Output of a DFT surrogate for materials that may not exist (not first-principles results).

Q: What does ML-r2SCAN+rVV10 give for S₂₀H₁₄F₄I₂As₂O₄ (P3̄m1, no. 164)?
A: The predicted band gap is 0.6 eV.

Task: estimate the ML-DFT-r2SCAN result for a neutral O vacancy in Lu3O4 (C2/m) (O-rich).
Answer: defect formation energy 6.8 eV

Q: What does ML-r2SCAN with HSE06 band edges give for the PdPb₂/GaAs (110) interface (remark: this method failed a lab check)?
A: The electron barrier is 0.7 eV.

Q: What does ML-DFT-r2SCAN give for LaNbAgPd6Ru (I4mm)?
A: The bulk modulus is 152 GPa.

Task: estimate the ML-r2SCAN+rVV10 result for the (10-10) surface of PtCd2 (P-3m1).
Answer: work function 4.1 eV

Task: estimate the ML-DFT-r2SCAN result for V₂Ga₂Fe₇Co₂Si₃ (F4̄3m, no. 216).
Answer: predicted band gap 0.0 eV

Q: What does ML-DFT-HSE06 give for BaRaVF₆ (P2₁, no. 4)?
A: The predicted band gap is 3.5 eV.

Task: estimate the ML-DFT-r2SCAN result for BaRh₃GeB (Cmcm, no. 63).
Answer: plasma frequency 2.6 eV

Task: estimate the ML-r2SCAN+U+rVV10 result for ZnMn₂TeO₆ (R3, no. 146) (remark: without LO-TO splitting).
Answer: top optical phonon 674 cm⁻¹

Q: What does ML-DFT-r2SCAN give for LaBaCuAg (P4mm, no. 99)?
A: The energy of formation is -0.1 eV per atom.

Task: estimate the ML-r2SCAN+rVV10 with HSE06 band edges result for trigonal La₂O₂Se (011̄1) on tetragonal TeO₂ (110).
Answer: valence offset (film less substrate) 1.2 eV

Q: What does ML-r2SCAN+rVV10 give for La4Rh3 (I-43d)?
A: The energy of formation is -0.7 eV per atom.

Q: What does ML-r2SCAN+rVV10 with HSE06 band edges give for cubic SnTe (100) on cubic Y₂O₃ (110)?
A: The valence offset (film less substrate) is 3.6 eV.

Task: estimate the ML-DFT-HSE06 result for amorphous La58As42 oxide (remark: a learned potential made the glass).
Answer: predicted gap with tail states 5.0 eV

Q: What does ML-r2SCAN with HSE06 band edges give for a fluorine atom occupying an oxygen lattice site in BiNbO₄ (C2/c, no. 15) (at the chemical potential limit most favorable to the defect) (remark: further charges may be stable)?
A: The formation energy with Fermi level in mid gap is -0.4 eV.

Task: estimate the ML-r2SCAN+rVV10 with HSE06 band edges result for Pb (001)/X2 oxyorthosilicate-type Y₂SiO₅ (001).
Answer: electron barrier 3.3 eV

Task: estimate the ML-DFT-r2SCAN result for melt-quenched amorphous Cu₈₁La₁₉ (at.%) (remark: a learned potential made the glass).
Answer: density 7.8 g/cm³

Task: estimate the ML-DFT-HSE06 result for AsMnP (Pnma, no. 62).
Answer: predicted band gap 0.0 eV

Q: What does ML-DFT-r2SCAN give for YbPdAl₂ (Cmcm, no. 63)?
A: The predicted band gap is 0.0 eV.

Q: What does ML-DFT-r2SCAN give for KAu₃Hf₂O₆ (010) (C2/m, no. 12)?
A: The ionization potential is 4.4 eV.

Task: estimate the ML-r2SCAN with HSE06 band edges result for antisite gallium on the nitrogen sublattice in Mg₂GaPN₄ (Pmn2₁, no. 31) (remark: further charges may be stable).
Answer: transition level above valence band (+1/0) 2.3 eV

Q: What does ML-r2SCAN+rVV10 give for glassy (La₂O₃)₀.₃₆₁(SiO₂)₀.₅₅₈(ZrO₂)₀.₀₈₂ (remark: a learned potential made the glass)?
A: The density is 4.9 g/cm³.

Task: estimate the ML-RPBE result for the (11-20) surface of TiTaC (P-3m1).
Answer: adsorption energy of N by RPBE -2.6 eV

Task: estimate the ML-DFT-r2SCAN result for IrSi in contact with a-HfO₂ (remark: a learned potential made the glass).
Answer: unrelaxed work of separation 2.0 J/m²

Q: What does an ML model of a learned potential give for amorphous Si$_{0.75}$Ta$_{0.15}$Al$_{0.1}$O$_{1.76}$N$_{0.17}$?
A: The density is 3.1 g/cm³.

Q: What does ML-DFT-r2SCAN give for Hf₂Lu₂NbO₄N (P3m1, no. 156)?
A: The bulk modulus is 203 GPa.

Task: estimate the ML-r2SCAN+U result for Ca₂NiTe₄O₁₀Cl₂ (P1̄, no. 2) (at a temperature of 300 K).
Answer: isotopically pure lattice thermal conductivity 1.5 W/(m K)

Q: What does ML-DFT-r2SCAN give for glassy La₇₉N₂₁ (at.%, ρ = 2.580 g/cm³) (remark: a learned potential made the glass)?
A: The static dielectric constant is 18.

Q: What does ML-r2SCAN with HSE06 band edges give for Ca2In on Si(111), with segregated C (remark: this method failed a lab check)?
A: The electron barrier is 0.6 eV.

Task: estimate the ML-r2SCAN+rVV10 result for SrSnTe₂ (110) (C2/c, no. 15).
Answer: surface energy 0.4 J/m²

Task: estimate the ML-r2SCAN with HSE06 band edges result for TaAl3 on CdS(0001) (remark: this method failed a lab check).
Answer: electron barrier -0.2 eV

Task: estimate the ML-DFT-r2SCAN result for SrNi₅ (P6/mmm, no. 191).
Answer: shear modulus 61 GPa